Every entry in this file is a machine-learned estimate of what the listed functional would return, not a calculated or measured result. Some random noise has been added.

We report the ML-HSE06 binding energy (positive if they attract) (between neutral defects) for a pair made of Cl replacing Se and Hf replacing Zn in ZnSe as 0.13 eV.
Estimated binding energy (positive if they attract) (between neutral defects) for a V_O-Te_O pair in monoclinic GaInO₄Zn (P2/m, alloy in an ordered configuration) (ML-HSE06): 0.7 eV.
For reference, the ML-HSE06 complex binding energy for neutral pair from neutral constituents (positive if bound) for a complex of bismuth substituting for selenium and an interstitial copper atom (Bi(Se)–Cu(i)) in ZnSe is 2.29 eV.
Entry for the complex formed by a S interstitial and Mn incorporated on the Sc sublattice in cubic Sc₂O₃: ML-HSE06 binding energy (neutral defects, positive = bound) = 2.24 eV.
Note on an extra Hf atom on the monolayer as a nearest neighbour of C on the Se sublattice in 1L WSe₂: binding energy (energy released when two neutral defects form a neutral pair) with ML-HSE06 is 2.73 eV.
The complex binding energy (neutral pair from neutral constituents, isolated defects minus complex) for a native Al interstitial next to Ru in an interstitial position (Al_i–Ru_i) in θ-alumina (C2/m), according to ML-HSE06, is 1.8 eV.
With the ML-HSE06 functional, the binding energy of the complex (energy cost of separating the pair) for neutral pair from neutral constituents for the (Pt<sub>Ga</sub> + B<sub>i</sub>) complex in zinc-blende gallium(III) arsenide works out to 2.1 eV.
For a pair made of a S interstitial and a P dopant on an O site in alpha-quartz silicon(IV) oxide (P3_221), the E_b (energy cost of separating the pair) for neutral defects expected from ML-HSE06 is 2.50 eV.
We report the ML-HSE06 binding energy (cost of moving the two defects far apart, all species neutral) for the 1NN complex of Bi at a site normally held by Mo with the Ag_Mo substitutional defect in 1L MoSe₂ as 1.0 eV.
For the (Bi<sub>N</sub>–Ru<sub>i</sub>) defect complex in AlN, ML-HSE06 gives the binding energy (positive if they attract) (between neutral defects) as 1.1 eV.
